Machine-learning estimates for known or invented materials (not first-principles results)

SmBi3Te6 in P21/m, N replacing Te
functional: ML-hybrid DFT (HSE06)
remark: further charges may be stable; 4f levels left out
transition level above valence band (0/-1): 0.00 eV

Ti3N4 in P63/m, Si replacing N
functional: ML-hybrid DFT (HSE06)
remark: further charges may be stable
transition level above valence band (0/-1): 2.03 eV

V2O5 in Pnma, Ru replacing vanadium
functional: ML-r2SCAN+rVV10 with HSE06 band edges
remark: further charges may be stable
transition level above valence band (0/-1): 2.84 eV

Sr2NbN3 in C2/c, O on N's site
functional: ML-hybrid DFT (HSE06)
remark: further charges may be stable
transition level above valence band (0/-1): 3.04 eV

InP in F-43m, P self-interstitial
functional: ML-hybrid DFT (HSE06)
remark: further charges may be stable
transition level above valence band (0/-1): 1.22 eV

In2Ti2O7 in C2/m, C replacing O
functional: ML-r2SCAN with HSE06 band edges
remark: further charges may be stable
transition level above valence band (0/-1): 3.06 eV

SiN2 in Pa-3, S replacing N
functional: ML-hybrid DFT (HSE06)
remark: further charges may be stable
transition level above valence band (0/-1): 4.79 eV

CuBSe2 in I-42d, B antisite on the Se site
functional: ML-hybrid DFT (HSE06)
remark: further charges may be stable
transition level above valence band (0/-1): 0.46 eV

Dy2OTe2 in P21/c, Mg on Dy's site
functional: ML-DD-RSH-CAM
remark: further charges may be stable; 4f levels left out
transition level above valence band (0/-1): 0.01 eV

BaGeTeO6 in P312, C replacing O
functional: ML-DD-RSH-CAM
remark: further charges may be stable
transition level above valence band (0/-1): 5.52 eV

Cu2MgSiTe3Se in Cm, Mg vacancy defect
functional: ML-r2SCAN+rVV10 with HSE06 band edges
remark: further charges may be stable
transition level above valence band (0/-1): 0.04 eV

Al2Si2O7 in C2/c, Ru replacing Al
functional: ML-hybrid DFT (HSE06)
remark: further charges may be stable
transition level above valence band (0/-1): 5.17 eV

Os2Si3 in Pbcn, B replacing Si
functional: ML-DD-RSH-CAM
remark: further charges may be stable
transition level above valence band (0/-1): 0.00 eV

Ta2O5(CO2) in P21/c, O vacancy defect
functional: ML-r2SCAN with HSE06 band edges
remark: further charges may be stable
transition level above valence band (0/-1): 3.96 eV

Y6SeO12 in R-3, vanadium replacing Y
functional: ML-r2SCAN with HSE06 band edges
remark: further charges may be stable
transition level above valence band (0/-1): 3.27 eV

CaZrO3 in Pnma, Nb replacing Zr
functional: ML-r2SCAN with HSE06 band edges
remark: further charges may be stable
transition level above valence band (0/-1): 4.85 eV

BaV2TeO8 in P21/c, Ti replacing vanadium
functional: ML-hybrid DFT (HSE06)
remark: further charges may be stable
transition level above valence band (0/-1): 1.11 eV

Li2SO4 in Fddd, N replacing O
functional: ML-hybrid DFT (HSE06)
remark: further charges may be stable
transition level above valence band (0/-1): 3.38 eV

Al3O3N in R-3m, Mg replacing Al
functional: ML-r2SCAN with HSE06 band edges
remark: further charges may be stable
transition level above valence band (0/-1): 1.31 eV

Sr3Ga3AsSi2O14 in P321, Li replacing Sr
functional: ML-hybrid DFT (HSE06)
remark: further charges may be stable
transition level above valence band (0/-1): 1.07 eV

Ca4LaO(BO3)3 in Cm, C replacing O
functional: ML-r2SCAN with HSE06 band edges
remark: further charges may be stable
transition level above valence band (0/-1): 3.24 eV

MgGa2S4 in I-4, S antisite on the Ga site
functional: ML-r2SCAN with HSE06 band edges
remark: further charges may be stable
transition level above valence band (0/-1): 1.92 eV

Cu2HgSnS4 in I-42m, Yb replacing Hg
functional: ML-r2SCAN with HSE06 band edges
remark: further charges may be stable
transition level above valence band (0/-1): 0.88 eV

Zn2Si2As3P in C2, As vacancy defect
functional: ML-r2SCAN with HSE06 band edges
remark: further charges may be stable
transition level above valence band (0/-1): 0.76 eV

Zn2TeSe in R3m, F replacing Se
functional: ML-hybrid DFT (HSE06)
remark: further charges may be stable
transition level above valence band (0/-1): 1.20 eV

LiBaAl3N4 in P42/m, N self-interstitial
functional: ML-r2SCAN with HSE06 band edges
remark: further charges may be stable
transition level above valence band (0/-1): 1.87 eV

CaAl2Se4 in Fddd, Al antisite on the Ca site
functional: ML-r2SCAN with HSE06 band edges
remark: further charges may be stable
transition level above valence band (0/-1): 1.90 eV

ZnGa2SnP4 in I-42m, P vacancy
functional: ML-r2SCAN with HSE06 band edges
remark: further charges may be stable
transition level above valence band (0/-1): 1.14 eV

MoO3 in P21/m, Nb replacing Mo
functional: ML-r2SCAN+rVV10 with HSE06 band edges
remark: further charges may be stable
transition level above valence band (0/-1): 1.54 eV

Be4Ge5As6Po in F-43m, C replacing As
functional: ML-r2SCAN with HSE06 band edges
remark: further charges may be stable
transition level above valence band (0/-1): 0.03 eV

SrLaF5 in C2/c, La antisite on the Sr site
functional: ML-r2SCAN with HSE06 band edges
remark: further charges may be stable
transition level above valence band (0/-1): 8.49 eV

Ga3BP4 in P-43m, Be replacing B
functional: ML-DD-RSH-CAM
remark: further charges may be stable
transition level above valence band (0/-1): 0.03 eV